Estimates from a network trained on simulations for materials that may not exist.

[ML-r2SCAN+rVV10 with HSE06 band edges] IrO2(110)/1L WSSe (S side down) contact (remark: this method failed a lab check): Ec − EF at the interface = 1.41 eV
[ML-r2SCAN+rVV10 with HSE06 band edges] monolayer BiOI on Pd(111) (remark: this method failed a lab check): Ec − EF at the interface = -0.24 eV
[ML-r2SCAN+rVV10 with HSE06 band edges] graphite/1L SnO contact (remark: this method failed a lab check): Ec − EF at the interface = 2.38 eV
[ML-r2SCAN+rVV10 with HSE06 band edges] Ru(10-10)/1L MoS2 contact (remark: this method failed a lab check): Ec − EF at the interface = 0.83 eV
[ML-r2SCAN+rVV10 with HSE06 band edges] NbSe2/1L MoS2 contact (remark: this method failed a lab check): Ec − EF at the interface = 1.42 eV
[ML-r2SCAN+rVV10 with HSE06 band edges] ZrC(100)/1L SnS2 contact (remark: this method failed a lab check): Ec − EF at the interface = 0.14 eV
[ML-r2SCAN+rVV10 with HSE06 band edges] Fe(110)/1L MoS2 contact (remark: this method failed a lab check): Ec − EF at the interface = 0.76 eV
[ML-r2SCAN+rVV10 with HSE06 band edges] Cd(10-10)/1L BiOBr contact (remark: this method failed a lab check): Ec − EF at the interface = -0.39 eV
[ML-r2SCAN+rVV10 with HSE06 band edges] NbN(100)/1L InSe contact (remark: this method failed a lab check): Ec − EF at the interface = 0.27 eV
[ML-r2SCAN+rVV10 with HSE06 band edges] Pb(111)/1L MoSSe (Se side down) contact (remark: this method failed a lab check): Ec − EF at the interface = 0.60 eV
[ML-r2SCAN+rVV10 with HSE06 band edges] Pb(111)/1L MoSi2N4 contact (remark: this method failed a lab check): Ec − EF at the interface = 0.11 eV
[ML-r2SCAN+rVV10 with HSE06 band edges] PdBi2/1L ZrS2 contact (remark: this method failed a lab check): Ec − EF at the interface = 0.28 eV
[ML-r2SCAN+rVV10 with HSE06 band edges] 1T-TaS2/1L GeS contact (remark: this method failed a lab check): Ec − EF at the interface = 1.94 eV
[ML-r2SCAN+rVV10 with HSE06 band edges] monolayer ZrS2 on Ga(010) (remark: this method failed a lab check): Ec − EF at the interface = 0.37 eV
[ML-r2SCAN+rVV10 with HSE06 band edges] W(111)/1L InSe contact (remark: this method failed a lab check): Ec − EF at the interface = 1.03 eV
[ML-r2SCAN+rVV10 with HSE06 band edges] monolayer GaTe on TiC(100) (remark: this method failed a lab check): Ec − EF at the interface = 0.91 eV
[ML-r2SCAN+rVV10 with HSE06 band edges] Sc(10-10)/1L WSi2N4 contact (remark: this method failed a lab check): Ec − EF at the interface = 0.10 eV
[ML-r2SCAN+rVV10 with HSE06 band edges] PtTe2/1L WSSe (S side down) contact (remark: this method failed a lab check): Ec − EF at the interface = 0.44 eV
[ML-r2SCAN+rVV10 with HSE06 band edges] Ti(11-20)/1L α-In2Se3 (octahedral In down) contact (remark: this method failed a lab check): Ec − EF at the interface = 0.04 eV
[ML-r2SCAN+rVV10 with HSE06 band edges] VTe2/1L BiOI contact (remark: this method failed a lab check): Ec − EF at the interface = 0.05 eV
[ML-r2SCAN+rVV10 with HSE06 band edges] monolayer arsenene on HfSiS (remark: this method failed a lab check): Ec − EF at the interface = 1.19 eV
[ML-r2SCAN+rVV10 with HSE06 band edges] monolayer GaS on NiTe2 (remark: this method failed a lab check): Ec − EF at the interface = 0.98 eV
[ML-r2SCAN+rVV10 with HSE06 band edges] Cr(110)/1L Bi2Te3 contact (remark: this method failed a lab check): Ec − EF at the interface = -0.68 eV
[ML-r2SCAN+rVV10 with HSE06 band edges] Pt(111)/1L BiOI contact (remark: this method failed a lab check): Ec − EF at the interface = -0.13 eV
[ML-r2SCAN+rVV10 with HSE06 band edges] Re(0001)/1L TiS3 contact (remark: this method failed a lab check): Ec − EF at the interface = 0.02 eV
[ML-r2SCAN+rVV10 with HSE06 band edges] Ir(111)/1L InSe contact (remark: this method failed a lab check): Ec − EF at the interface = 0.55 eV
[ML-r2SCAN+rVV10 with HSE06 band edges] TiC(100)/1L PtS2 contact (remark: this method failed a lab check): Ec − EF at the interface = 0.72 eV
[ML-r2SCAN+rVV10 with HSE06 band edges] monolayer arsenene on Ca2N (remark: this method failed a lab check): Ec − EF at the interface = 0.56 eV
[ML-r2SCAN+rVV10 with HSE06 band edges] monolayer WSi2N4 on Cr(100) (remark: this method failed a lab check): Ec − EF at the interface = 0.29 eV
[ML-r2SCAN+rVV10 with HSE06 band edges] HfN(100)/1L InSe contact (remark: this method failed a lab check): Ec − EF at the interface = 0.43 eV
[ML-r2SCAN+rVV10 with HSE06 band edges] Bi(01-12)/1L α-In2Se3 (octahedral In down) contact (remark: this method failed a lab check): Ec − EF at the interface = -0.43 eV
[ML-r2SCAN+rVV10 with HSE06 band edges] monolayer Sb2Te3 on Os(0001) (remark: this method failed a lab check): Ec − EF at the interface = -0.22 eV